Compound  Space group  Case  Method  Remark  Result
TlYIn2I6  #146  -  ML-r2SCAN+rVV10  -  hole eff. mass 1.26 m0
NbZr4TiSi4  #83  -  ML-r²SCAN  -  shear modulus G 103 GPa
crystalline Ti3AlC4/a-HfSiO4 interface, interfacial oxygen 4.5 nm⁻²  -  -  ML-r²SCAN  a learned potential made the glass; this method failed a lab check  effective workfunction Φ_eff 3.91 eV
MnCe3O3(OH)5·5H2O  P-1  (001) surface  ML-r2SCAN+rVV10  -  E_vac − E_VBM 4.35 eV
YHfF7  #4  -  ML-r²SCAN  -  estimated energy band gap 7.59 eV
P4/mmm TiAl(110) on Fm-3m NaH(100)  -  -  ML-r2SCAN+rVV10  this method failed a lab check  separation work 0.72 J/m²
CuV3O9  C2/c  (110) surface, from the bulk band edges  ML-HSE  -  E_vac − E_VBM 9.65 eV
ZnCa3Ti4O12  I4mm  O migration by the vacancy mechanism, charge: -2, path: the easiest  ML-HSE06 on a learned potential's paths  -  E_mig 0.56 eV
Y36WMo5O72  #2  -  ML-r²SCAN  -  estimated energy band gap 2.55 eV
LaScO3–CaZr0.75Ti0.25O3 heterointerface, (001) orientation, at the in-plane lattice constant of Ca0.5Pb0.5SnO3  -  -  an ML model of a dielectric-dependent hybrid with spin–orbit coupling  this method failed a lab check  valence band offset Ev(LaScO3) − Ev(CaZr0.75Ti0.25O3) 0.31 eV
MgZnO (Mg content 31.25%)–AlGaN (Al content 56.25%) heterointerface, (10−10) orientation, at the in-plane lattice constant of ZnO  -  -  ML-HSE06 with spin–orbit coupling  this method failed a lab check  conduction band offset Ec(Al0.5625Ga0.4375N) − Ec(Mg0.3125Zn0.6875O) 0.49 eV
CeTi3Ge8Pd8  #139  (103) surface  ML-r²SCAN  -  CH3 adsorption energy (r2SCAN) 0.21 eV
Ba6Y3MgBi5Te15S4  #15  -  ML-r2SCAN and r2SCAN+rVV10  -  ε(0) 33.6
I4/mcm Co2B(110) on Ibam SiS2(010)  -  -  ML-r2SCAN+rVV10 with HSE06 band edges  this method failed a lab check  n-type Schottky barrier height 1.90 eV
SrTe  #225  (111) surface  ML-r²SCAN  -  surface energy per unit area 0.80 J/m²
WRe2V  #99  -  ML-r²SCAN  -  plasma energy ħω_p 5.78 eV
melt-quenched amorphous Si0.62B0.33Al0.05Ox  -  -  ML-r2SCAN with HSE06's shift  a learned potential made the glass; this method failed a lab check  estimated Eg (Tauc) 8.02 eV
Sr4La4Te2Se3O3  #123  -  ML-r2SCAN+rVV10  -  formation energy from the elements -2.49 eV per atom
Ra3Sc4O9  #166  (21-31) surface, from the bulk band edges  ML-HSE  -  E_vac − E_VBM 4.63 eV
KSr7Bi2SbTe3  #1  neutral tellurium monovacancy, Te-rich growth conditions  ML-r2SCAN+rVV10  -  E_f 4.63 eV
Ba2Ag2TeSF2  #99  -  ML-r²SCAN  -  ε(0) 14.4
C14H14O5  #2  native oxygen interstitial  ML-r2SCAN with HSE06 band edges  further charges may be stable  (0/-1) charge transition level above the VBM 2.56 eV
melt-quenched amorphous Si0.89Sr0.11Ox  -  -  ML-r²SCAN  a learned potential made the glass  E_form -2.96 eV per atom
C12H36GaI3O6S6  #148  -  ML-r2SCAN+rVV10  -  hole eff. mass 15.5 m0
P63/mmc MoTe2(0001) on Fm-3m Ar(111), fit 2  -  -  ML-r2SCAN+rVV10 with HSE06 band edges  -  valence band offset Ev(MoTe2) − Ev(Ar) 5.89 eV
Ti(10-11)–single-layer MoSe2 interface  -  -  ML-r2SCAN+rVV10 with HSE06 band edges  this method failed a lab check  n-type Schottky barrier height 0.88 eV
NaGdCoWO6  #4  -  ML-r2SCAN+U  -  hole eff. mass 7.4 m0
CsPrCdS3  #63  -  ML-r²SCAN  -  ε(0) 11.6
amorphous SiO2–HfO2 dielectric stack incorporating a layer of Nb–Ag–O with cation fractions of 75% Nb and 25% Ag  -  -  ML-r²SCAN  a learned potential made the glass; this method failed a lab check; the HfO2 is largely crystalline  ΔVth -0.443 V
Ca7Pb2Ge7F48  #1  -  ML-r²SCAN  -  hole eff. mass 33 m0
NaLi3ThO4  #88  sodium monovacancy  ML-HSE  further charges may be stable  (0/-1) charge transition level above the VBM 0.61 eV
O4Hf4N9  Immm  (101) surface  ML-r²SCAN  -  workfunction 5.30 eV